Compound  Symmetry  Method  E_f [eV atom⁻¹]
Li2Ta9N4  No. 2  ML-PBEsol  -0.74